Estimated by a model fitted to DFT

- zinc-blende SiGe [F-43m], extra O atom between lattice sites as a nearest neighbour of a single F interstitial, an ordered alloy: estimated HSE06 (remark: shallow levels aren't counted) +1/-1 level relative to the VBM 0.39 eV
- ZB InP, vacancy of P next to interstitial Fe: ML-estimated HSE06 (remark: shallow levels aren't counted) +2/+1 level relative to the VBM 0.38 eV
- anatase TiO2, one Ca atom in place of a host Ti atom and the K interstitial on neighbouring sites: ML-estimated HSE06 (remark: shallow levels aren't counted) +2/+1 ionization level above the VBM 0.67 eV
- bulk 2H-MoS2, C on S's site next to Ga on Mo's site: ML-HSE06 (remark: shallow levels aren't counted) ε(0/-1) referenced to the valence band edge 0.33 eV